These calculated values have been blurred a little, so none is exact

approximate HSE06 predicts that a missing Al atom beside Si in place of one Al atom in wurtzite AlN has a transition level above valence band (+2/+1) of 0.53 eV.